rhenium (0001) deposited on lithium aluminate (100) by ML-r²SCAN+rVV10 (remark: this method failed a lab check) -> work of adhesion (at most twice the metal's surface energy) 0.72 J/m²
CsBe<sub>2</sub>InF<sub>8</sub> (R-3, rhombohedral) by ML-r²SCAN shifted to the HSE06 gap -> refractive index at 589 nm (along c) 1.41
TiMnB<sub>4</sub> (Immm, orthorhombic) by ML-DFT (r2SCAN) -> plasmonic quality −ε1/ε2 at 633 nm 0.05
Ba<sub>2</sub>MnCo<sub>2</sub> (Immm, orthorhombic) by ML-DFT (r2SCAN) -> elastic constant (C12) 21 GPa
GeRh<sub>3</sub>Mn<sub>2</sub> (P4/mmm, tetragonal) by ML-DFT (r2SCAN) -> states at Fermi level 0.274 per eV per atom
CaAu<sub>3</sub>Si<sub>2</sub> (C2/m, monoclinic) by ML-DFT (r2SCAN) -> interband ε2 (0.75 eV) 46.5
Nd<sub>4</sub>Th<sub>6</sub>TlTe<sub>12</sub> (I-4m2, tetragonal) by ML-r²SCAN+rVV10 -> cohesive energy 5.24 eV/atom
WCrTeSeS2 (P3m1) by ML-r²SCAN+rVV10 -> resistivity times mean free path along best axis 166 ×10⁻¹⁶ Ω m²
O<sub>3</sub>Ni<sub>2</sub>Ag<sub>2</sub>Si<sub>4</sub> (Immm, orthorhombic) by ML-DFT (r2SCAN) -> permittivity at 633 nm (ε1) 2.0
LaRhN<sub>3</sub> (Cmmm, orthorhombic) by ML-DFT (r2SCAN) -> longitudinal sound speed 5.39 km/s
Mg2PdSn6 (Cmmm) by ML-DFT (r2SCAN) -> interband ε2 (5 eV) 3.97
Mg2YZn6 (C2/m) by ML-DFT (r2SCAN) -> states at Fermi level with spin-orbit coupling 0.320 per eV per atom